Neural-network predictions for possibly hypothetical materials (not calculations).

Formula, Space group, Functional, Electronic polarisability [Å³ per formula unit]
orthorhombic ZrZnCaO4, Imma, ML-HSE06, 10.3
trigonal W2Se3S, P3m1, ML-r2SCAN and r2SCAN+rVV10, 22.4
hexagonal Nd3PO4, P6_3, ML-HSE06, 19.1
monoclinic VMg3TeO7, C2/c, ML-HSE06, 16.0
cubic tricalcium tungstate, Ia-3, ML-r2SCAN, 16.1
RhAsPo, P213, ML-HSE06, 13.6
triclinic TaSrF7, P-1, ML-HSE06, 8.5
trigonal Rb3Bi2H6C12Cl13, P-3m1, ML-HSE06, 60.3
monoclinic Ga3Ca3N5, C2/m, ML-HSE06, 21.6
tetragonal CdZn3S4, I-42m, ML-r2SCAN, 23.9
monoclinic BiNa5Ba2Se6, C2/m, ML-HSE06, 52.9
hexagonal Sc2Te2S, P6_3/mmc, ML-r2SCAN, 23.1
cubic MoKFr2F6, Fm-3m, ML-HSE06, 14.7
rhombohedral CaSr4O6, R-3c, ML-HSE06, 19.6
orthorhombic MnCa2As2, Cmc2_1, ML-HSE06, 20.3
Y2IrO5, Pnma, ML-HSE06, 13.9
hexagonal HoHS, P-6m2, ML-HSE06, 7.2
orthorhombic Be2MgS3, Imm2, ML-HSE06, 12.7
Ba2GeO4, Pnma, ML-HSE06, 12.7
orthorhombic YTlO3, Ibca, ML-HSE06, 9.7
SrBTaO5, C2/c, ML-HSE06, 10.6
tetragonal Re2KCs3N6, I-4m2, ML-HSE06, 32.0
tetragonal In3CdGeN5, I-4, ML-HSE06, 22.8
rhombohedral CrMnCs3O8, R3m, ML-r2SCAN, 24.4